| Compound | Space group | System | Method | Remark | Result |
|---|---|---|---|---|---|
| Sr$_2$MgSbN | P2$_1$/m | - | ML-r²SCAN+rVV10 | without LO-TO splitting | highest optical phonon frequency at Γ 535 cm-1 |
| TeClBr | P$\bar{3}$m1 | - | ML-r²SCAN, without spin-orbit coupling | - | CBM effective mass 0.48 m_0 |
| monolayer Bi2Te3 on Ta(110) | - | - | ML-r²SCAN+rVV10 with HSE06 band edges | this method failed a lab check | electron injection barrier -0.55 eV |
| monolayer BiOCl on Fe(110) | - | - | ML-r²SCAN+rVV10 with HSE06 band edges | this method failed a lab check | electron injection barrier -0.40 eV |
| monolayer h-BN on V(110) | - | - | ML-r²SCAN+rVV10 with HSE06 band edges | this method failed a lab check | electron injection barrier 1.95 eV |
| BaSnO$_3$/LaAl$_{0.25}$Sc$_{0.75}$O$_3$ heterojunction, (001) orientation, at the in-plane lattice constant of CaZrO$_3$ | - | - | an ML model of a dielectric-dependent hybrid + SOC | this method failed a lab check | VBO (BaSnO$_3$ relative to LaAl$_{0.25}$Sc$_{0.75}$O$_3$) -0.72 eV |
| YScTe$_3$ | R$\bar{3}$c | - | ML-r²SCAN and r²SCAN+rVV10 | - | static relative permittivity 21.0 |
| Ru host with Y solute at T = 500 K | - | - | ML-r2SCAN meta-GGA | - | GB segregation free energy -1.14 eV |
| P2/c NiWO4(010) on I4/mmm Ca4Bi2O(001) | - | - | ML-r²SCAN+rVV10 with HSE06 band edges | - | VBO (NiWO$_4$ relative to Ca$_4$Bi$_2$O) -3.74 eV |
| Pt2InSb | Pmn21 | - | ML-r2SCAN meta-GGA | - | B$_0$ 132 GPa |
| La$_2$Zn$_2$TeW$_2$O$_7$F$_6$ | Imm2 | - | ML-r2SCAN meta-GGA | - | high-frequency dielectric constant 4.10 |
| GeTeS | P2$_1$/c | point defect v$_{S}$, in the growth environment that most promotes this defect | ML-r²SCAN+rVV10 with HSE06 band edges | further charges may be stable | defect formation enthalpy with the Fermi energy at midgap 0.78 eV |
| SiSe$_2$(010) [Ibam]/SrHg(100) [Pm$\bar{3}$m] interface | - | - | ML-r²SCAN+rVV10 | this method failed a lab check | work per unit area to separate the interface into two free surfaces 1.14 J/m^2 |
| Sr$_5$(PO$_4$)$_3$Cl | P6$_3$/m | (0001) slab | ML-r2SCAN meta-GGA | - | γ$_{surf}$ 0.64 J/m^2 |
| LiY$_3$O$_3$N | Pm$\bar{3}$m | (210) slab | ML-r2SCAN meta-GGA | - | vacuum work function 2.41 eV |
| Fm-3m SrSe(100) on P63/mmc Cd(0001) | - | - | ML-r²SCAN+rVV10 | this method failed a lab check | work per unit area to separate the interface into two free surfaces 0.59 J/m^2 |
| K2Mg2PoO6 | C2/m | - | ML-r2SCAN meta-GGA | - | effective mass of holes 4.7 m_0 |
| YAl5CuB4W3 | P4/n | (110) surface | ML-r2SCAN meta-GGA | - | γ$_{surf}$ 2.03 J/m^2 |
| YZn$_4$Ge$_2$ | R$\bar{3}$m | - | ML-r2SCAN meta-GGA | - | shear modulus 28.9 GPa |
| MoO$_2$(10$\bar{1}$) [P2$_1$/c]/BaO(100) [Fm$\bar{3}$m] interface | - | - | ML-r²SCAN+rVV10 | this method failed a lab check | work per unit area to separate the interface into two free surfaces 0.56 J/m^2 |
| Ba$_2$Y$_2$O$_5$ | C2/m | point defect K$_{Ba}$, in the growth environment that most promotes this defect | ML-r²SCAN with HSE06 band edges | further charges may be stable | defect formation enthalpy with the Fermi energy at midgap -0.59 eV |
| glassy Ge$_{48}$Se$_{45}$S$_7$ | - | - | ML-r²SCAN with HSE06's shift | a learned potential made the glass; this method failed a lab check | estimated Tauc optical gap 0.92 eV |
| Cr$_6$B | R$\bar{3}$m | (0001) slab | ML-r2SCAN meta-GGA | - | vacuum work function 4.48 eV |
| NaInO(SO4) | C2/c | (221) surface | ML-r2SCAN meta-GGA | - | γ$_{surf}$ 0.62 J/m^2 |